ML estimates for possibly hypothetical materials (not calculations)

We ran ML-r2SCAN on a neutral S vacancy in Nd2O2S (P-3m1) (S-rich) and found that its defect formation enthalpy ΔHf is 5.31 eV.
We ran ML-r²SCAN+rVV10 on the neutral point defect Vac_Te in Bi4BTe7 (P-3m1) (Te-rich) and found that its defect formation enthalpy ΔHf is 1.14 eV.
We ran ML-r²SCAN+rVV10 on the neutral point defect Vac_Mn in Mn (P63/mmc) (Mn-rich) and found that its defect formation enthalpy ΔHf is 1.62 eV.
We ran ML-PBEsol on a neutral C vacancy in TaCr5C6 (C2/m) (C-rich) and found that its defect formation enthalpy ΔHf is 0.02 eV.